ML estimates for materials that may not exist

crystal	functional	remark	predicted optical band gap Eg from the Tauc plot [eV]
amorphous hafnium barium oxynitride (Ba/(Hf+Ba) = 0.2, N/(N+O) = 0.15)	ML-r²SCAN with HSE06's shift	a learned potential made the glass; this method failed a lab check	4.1